Rough figures, taken from calculations and perturbed at random.

In approximate r2SCAN, the solute-vacancy binding energy (positive if they attract) associated with the indium–vacancy pair moving on the molybdenum sublattice in bcc molybdenum is about 0.6 eV.
In the approximate r2SCAN description of the ruthenium–vacancy pair moving on the tungsten sublattice in bcc wolfram, the solute-vacancy binding energy (positive if they attract) is 0.5 eV.
Within approximate r2SCAN, the solute-vacancy binding energy (positive if they attract) for W migration by the vacancy mechanism in Au (Fm-3m, fcc, on Au's site, paired with a vacancy of Au) comes to about 0.1 eV.
For In migration by the vacancy mechanism in Cu (Fm-3m, fcc, on Cu's site, paired with a vacancy of Cu), we find the approximate r2SCAN solute-vacancy binding energy (positive if they attract) to be 0.30 eV.
For the titanium–vacancy pair moving on the gold sublattice in fcc gold, the solute-vacancy binding energy (positive if they attract) at the approximate r2SCAN level of theory is about 0.12 eV.
Approximate r2SCAN solute-vacancy binding energy (positive if they attract) for Mn migration by the vacancy mechanism in W (Im-3m, bcc, on W's site, paired with a vacancy of W): about 0.16 eV.
Going by approximate r2SCAN, the solute-vacancy binding energy (positive if they attract) for the tantalum–vacancy pair moving on the tungsten sublattice in bcc wolfram should be -0.01 eV.
Question: For the copper–vacancy pair moving on the gold sublattice in fcc gold, what is the solute-vacancy binding energy (positive if they attract) in approximate r2SCAN? Answer: 0.0 eV.
Going by approximate r2SCAN, the solute-vacancy binding energy (positive if they attract) for the tantalum–vacancy pair moving on the molybdenum sublattice in bcc molybdenum should be 0.00 eV.
The entry for Zn migration by the vacancy mechanism in Nb (Im-3m, bcc, on Nb's site, paired with a vacancy of Nb) records the approximate r2SCAN solute-vacancy binding energy (positive if they attract) as 0.39 eV.
The approximate r2SCAN functional places the solute-vacancy binding energy (positive if they attract) for the molybdenum–vacancy pair moving on the nickel sublattice in fcc nickel at about 0.02 eV.
When the titanium–vacancy pair moving on the rhodium sublattice in fcc elemental rhodium is treated with approximate r2SCAN, the solute-vacancy binding energy (positive if they attract) is -0.16 eV.
The approximate r2SCAN number for the solute-vacancy binding energy (positive if they attract) of the tin–vacancy pair moving on the tantalum sublattice in bcc elemental tantalum is 0.4 eV.
Here the solute-vacancy binding energy (positive if they attract) for Ag migration by the vacancy mechanism in Cu (Fm-3m, fcc, on Cu's site, paired with a vacancy of Cu) is given by approximate r2SCAN as about 0.16 eV.
We consider the magnesium–vacancy pair moving on the aluminum sublattice in fcc aluminium, for which the approximate r2SCAN solute-vacancy binding energy (positive if they attract) is -0.02 eV.
According to approximate r2SCAN, the solute-vacancy binding energy (positive if they attract) for the magnesium–vacancy pair moving on the tantalum sublattice in bcc elemental tantalum equals about 0.20 eV.
Going by approximate r2SCAN, the solute-vacancy binding energy (positive if they attract) for the zirconium–vacancy pair moving on the titanium sublattice in hcp titanium should be about 0.1 eV.
